Machine-learning estimates, not calculations

ML-predicted r2SCAN+rVV10 run on ZnO(10−10) (wurtzite type)/Ba(110) interface (remark: this method failed a lab check: a work of adhesion's change between two substrates) finished: work of separation = 1.54 J/m²
ML-predicted r2SCAN+rVV10 run on CuAu₃(100) [Pm-3m] with a Co(0001) [P6₃/mmc] overlayer finished: work of separation = 3.4 J/m²
ML-predicted r2SCAN+rVV10 run on Cmcm TaB(001) on Fm-3m PtIn2(110) finished: work of separation = 2.99 J/m²
ML-predicted r2SCAN+rVV10 run on C(111) (diamond structure)/K(110) interface (remark: this method failed its lab check) finished: work of separation = 0.77 J/m²
ML-predicted r2SCAN+rVV10 run on CoB(001) [Pnma] with a Na(111) [Im-3m] overlayer finished: work of separation = 1.75 J/m²
ML-predicted r2SCAN+rVV10 run on Si₃Ge(112) [P-4m2] [diamond structure (110)] with a LiO(0001) [P6₃/mmc] overlayer finished: work of separation = 1.2 J/m²
ML-predicted r2SCAN+rVV10 run on C2/c BiVO4(110) on Fm-3m SrO(100) finished: work of separation = 0.62 J/m²
ML-predicted r2SCAN+rVV10 run on NiSi₂(111) [Fm-3m] with a Fe₄N(110) [Pm-3m] overlayer finished: work of separation = 3.43 J/m²
ML-predicted r2SCAN+rVV10 run on Cu₂O(111) [Pn-3m] with a CoPt(101) [P4/mmm] overlayer (remark: this method failed a lab check: work of separation) finished: work of separation = 2.14 J/m²
ML-predicted r2SCAN+rVV10 run on Sr₂PdO₃(001) [Immm] with a Ta₃N₅(001) [Cmcm] overlayer finished: work of separation = 1.67 J/m²
ML-predicted r2SCAN+rVV10 run on SrTl(100) [Pm-3m] with a V₈N(100) [P4₂/mnm] overlayer finished: work of separation = 2.65 J/m²
ML-predicted r2SCAN+rVV10 run on BaSrTi₂O₆(100) [I4mm] [perovskite (110)] with a RbCl(110) [Fm-3m] overlayer finished: work of separation = 0.48 J/m²